* MgAgAs-type SnAuHo, holmium-site vacancy (VHo): ML-r²SCAN with HSE06 band edges (remark: further charges may be stable; 4f levels left out) trap level Et − Ev (0/-1) 0.00 eV
* YAB (YAl3(BO3)4) (R32, #155), palladium-for-aluminum substitution (PdAl): ML-DD-RSH-CAM (remark: further charges may be stable) trap level Et − Ev (0/-1) 5.13 eV